Calculated results with some random noise added

At the approximate HSE06 level, the Ga-on-Al substitution in the first coordination shell of a single Mg atom replacing Al in α-Al2O3 shows a neutral complex dissociation energy of 0.27 eV.
According to approximate HSE06, N on O's site next to interstitial H in monoclinic HfO2 has a binding energy (positive if they attract) (N_O(-1) + H_i(-1) → N_O–H_i(-2)) of -0.32 eV.
At the approximate HSE06 level, Si vacancy in 4H-SiC (remark: v_Si(+1) can rearrange into a lower defect; v_Si can rearrange into a lower defect; at or just beyond a band edge in HSE06) shows a +1/0 charge-state transition energy above the VBM of 0.64 eV.
At the approximate HSE06 level, O replacing an As atom beside Ga at an As site in zinc-blende GaAs shows a thermodynamic charge transition level (+1/0) from the valence band of 0.58 eV.
At the approximate r2SCAN level, migration of interstitial N in SiO2 in P3221 (α-quartz, charge -3) (remark: r2SCAN's barrier changed by +0.39 eV from the smaller supercell to the larger, so it may not be converged in the cell's size; In r2SCAN another form that isn't compact lies up to 0.2 eV below the one that the barrier counts from; The lowest form's or the saddle's largest moves, in the smaller cell and then in HSE06, add up to over 0.8 Å, so HSE06's value is less sure) shows a migration energy (in all three dimensions) of 1.99 eV.
According to approximate r2SCAN, Co(i) with charge +1 in Ga2O3 in C2/m (β-phase, unpaired electrons: 2) has a long-range migration barrier (along [0 1 0]) of 0.28 eV.
At the approximate HSE06 level, Cl on O's site next to N on O's site in monoclinic ZrO2 shows a binding energy of the neutral pair of 3.33 eV.
At the approximate r2SCAN level, the +1 state of P_i in BN in P63/mmc (hexagonal, unpaired electrons: 2) shows a migration barrier (within the (0 0 1) plane) of 0.16 eV.